Estimates, from a fitted model

Columns: ML-estimated C_33 [GPa]; ML-estimated Young's modulus [gigapascals]
Ag0.6Ge0.4 = 130 73
KRbSeO4 = 48 32
Zr3As4 = 210 150
Fe0.9In0.1F3 = 80 64
Hf0.05Zr0.95Mn2 = 210 190
GeC = 410 370
Ti3Zn7O13 = 220 170
YCo2B2C = 280 210